## Tl2CeSbO6 (space group #12), 300 K
ML-r2SCAN+U results
phonon thermal conductivity parallel to c: 1.16 W/m-K